Machine-learning estimates, not calculations

When the first-neighbour pair formed by a single N atom replacing O and substitutional Ba on the Zr site in monoclinic ZrO2 is calculated with ML-predicted HSE06 (remark: shallow levels aren't counted), the energy of the -1/-3 transition below the conduction band bottom is 2.34 eV.
We ran estimated HSE06 on the nearest-neighbour configuration of Be on the Al sublattice and one Fe atom in an interstitial position in w-AlN (remark: shallow levels aren't counted) and found that its distance of the +1/0 level below the conduction band is 3.47 eV.